In place of calculations or measurements, all entries below give a machine-learned model's estimate of what the named method would yield. Some random noise has been added.

System: Sb_O–Si_O in bixbyite indium(III) oxide; functional: surrogate hybrid DFT (HSE06); binding energy of the complex (positive if bound) for neutral pair from neutral constituents: 0.03 eV.
Method: surrogate hybrid DFT (HSE06); property: complex binding energy for neutral defects (> 0 is attractive); structure: a pair made of a Cl substitutional on O and Al in an interstitial position in beta-Ga₂O₃; value: about -1.9 eV.
Next is single-layer MoTe2 containing one carbon atom in place of a host Te atom and the V_Te defect as nearest neighbours, where surrogate hybrid DFT (HSE06) puts the association energy (energy released on pairing, with all species neutral) at about 0.4 eV.
Within the surrogate hybrid DFT (HSE06) approximation, the binding energy (positive if they attract) (between neutral defects) for Si on O's site next to interstitial Li in cubic Sc2O3 (Ia-3) takes the value about 2.51 eV.
The binding energy (positive if they attract) (between neutral defects) that surrogate hybrid DFT (HSE06) assigns to a fluorine interstitial defect paired with a ruthenium interstitial defect in ferroelectric orthorhombic HfO₂ is 4.74 eV.
